Estimates, from a fitted model

# ML-estimated shear modulus [gigapascals]; ML-estimated thermal conductivity [W/(m K)]; ML-estimated formation enthalpy [eV/at.]; ML-estimated Debye temperature Θ_D [K]
hexagonal H2AlN [No. 194] | 30.2 19.7 -0.69 582
Mn2Ir3Ge | 84 13.5 -0.36 287
Al6In4Sb9P | 27.2 3.64 -0.25 259
NiGeO3 | 95 9.7 -1.72 607
Ti0.54V2.46Ga | 68 8.7 -0.28 404
InSb2As | 21.8 9.3 -0.10 182
TiSi4Sn2N4O6 | 57 3.50 -1.98 503
Ba2Cl2O | 15.4 1.24 -2.95 196
Sc2CF2 | 65 7.5 -2.73 600
Tm0.3Y0.7 | 25.7 10.5 -0.08 212
Mn0.736Fe0.184O | 52 5.3 -1.92 465
Sr2TiSiO6 | 119 6.3 -3.39 603
CaH4CrO6 | 17.6 2.20 -1.68 374
La3GaN2O3 | 61 2.42 -2.58 367
CdCoAgSe3 | 16.7 0.67 -0.38 176
Zn4P | 33.1 7.2 -0.06 270